This document contains no calculations or measurements, only machine-learned estimates of what each named method would give. Some random noise has been added.

For reference, the estimated r2SCAN+rVV10 work of adhesion (energy per area to part the interface into relaxed surfaces, leaving the impurity where the energy is lower) for the In(101)/B-ended CuAl2-type Mo2B(001) interface with an amount of C equivalent to 1.10 ML (remark: this method has passed no lab check, and failed one on pairs that react) is 1.0 J/m².
When the Pb(001)/RhSi(110) (FeSi structure) interface after the addition of a sheet density of 1.2e15 B atoms per cm² (remark: not checked against measurements) is treated with estimated r2SCAN, the interfacial work of separation (both surfaces relaxed, impurity retained by the one that binds it more strongly) is 0.53 J/m2.
For the film-substrate work of separation (including relaxation, with the impurity remaining on the surface where it is more stable) for W(110) on ζ-Fe2N-type V2C(111) with B at 5.6 atoms per nm² between them (remark: this method has passed no lab check, and failed one on pairs that react), the estimated r2SCAN+rVV10 value is 4.9 J/m².
Estimated r2SCAN+rVV10 puts the impurity-modified work of separation for an overlayer of Ag(111) on Ca-ended CaTiO3(010) (orthorhombic perovskite structure) with C impurities at 6.9e14 cm⁻² at the buried interface (remark: this method failed a lab check: a work of adhesion's change between two substrates) at 1.0 J/m².
For a system consisting of AlN(11-20) (wurtzite structure) covered first with C at a dose of 1.0e15 cm^-2 and then with Re(0001) (remark: not checked against measurements), the estimated r2SCAN relaxed separation work is 2.2 J/m².
Evaluating the relaxed interfacial work of separation for Ta(110)/N-ended Ta2N(-12-11) (ε-Fe2N structure) with 1/2 ML of Zr between film and substrate (remark: this method has passed no lab check, and failed one on pairs that react) with estimated r2SCAN+rVV10 gives about 3.06 J/m2.
Note on Pt(001) on rock salt-type LiCl(001) with O at an areal density of 2.9 nm^-2 trapped beneath the film (remark: not checked against measurements): relaxed interfacial work of separation with estimated r2SCAN is 0.14 J/m2.
The estimated r2SCAN work of separation (relaxed separated slabs minus the joined interface, per unit area, with the impurity on its preferred side) for β-silicon nitride-type Si3N4(0001) coated with Pd(001), with S at 4.0 atoms per nm² at the boundary (remark: not checked against measurements) is 0.7 J/m².
In estimated r2SCAN+rVV10, the relaxed adhesion energy (work per area to split the interface, minimized over which surface keeps the impurity) associated with Pd(111)/Ti-ended aluminium diboride-type TiB2(0001) with C at 12.6 atoms per nm² between film and substrate (remark: this method has passed no lab check, and failed one on pairs that react) is 3.2 J/m2.
With the estimated r2SCAN functional, the work of adhesion (energy per area to part the interface into relaxed surfaces, leaving the impurity where the energy is lower) for Au(111) in contact with Si-ended X1 oxyorthosilicate-type La2SiO5(010) across an interface containing an amount of Si equivalent to 0.18 ML (remark: not checked against measurements) works out to 0.6 J/m2.
Using estimated r2SCAN+rVV10, we find that the work of separation for B-ended ZrB2(0001) (aluminium diboride structure) covered first with Mn impurities at 1.2e15 cm⁻² and then with Ru(0001) (remark: this method has passed no lab check, and failed one on pairs that react) is about 5.45 J/m².
